Estimates, from a fitted model

For each compound: ML-estimated linear thermal expansion coefficient [10⁻⁶/K]; ML-estimated thermal conductivity [W/(m K)]; ML-estimated formation enthalpy [eV/atom]
Al₁.₀₀₂Fe₀.₀₀₂₉Sc₀.₀₀₀₂HO₂ 9 11.0 -2.60
Cr₂Cu₀.₈₂Ni₀.₁₈O₄ 8 6.4 -1.98
In₁.₅₆Co₀.₄₄O₃ (C2/m, no. 12) 9 7.3 -1.79
Li₀.₂K₀.₈NbO₃ 10 2.43 -2.76
Sn₀.₉P₀.₁ 19 17.7 -0.07
Dy₂Nb 9 10.7 0.01
InNb₂O 10 12.9 -1.12
KLuS₂O₈ 19 2.36 -2.35
Y₂K₃H₉ 23 4.11 -0.47
Bi₀.₀₈Mn₂Sb₀.₉₂ 28 3.83 -0.10
Fe1.8In0.2N0.721C0.159 12 6.6 -0.08
CaSrZr₂O₆ 9 3.01 -3.66
Li₀.₉₄Ti₀.₆Ni₀.₄O₂ 14 2.92 -2.57
IrHf₂Se 8 7.7 -1.12
Ni₂LiCsO₃ 19 2.43 -1.49
BaKBr₃ 35 0.80 -2.38
Zr₁.₆Hf₀.₄CS 8 30.3 -1.56
Al₂.₀₁SiO₃.₁₄F₂.₈₆H₀.₄₃ 9 6.7 -3.39
Mn₀.₉₁Zn₀.₀₉O 12 4.54 -1.97
YbSiGe 14 14.7 -0.60
Co₀.₉₇Zn₀.₀₃O 13 9.0 -1.29
TaHoCa₂O₆ (P2₁/c, no. 14) 9 2.50 -3.52
Cu₃Zr₃B₂O₁₂ 6.2 4.24 -2.63
Cu₂Pr₂O₅ 12 2.91 -2.43